Compound; Symmetry; Theory; F_vib(50 K) [meV/atom]
Mn₅Hf; F4̄3m; ML-DFT-r2SCAN; 32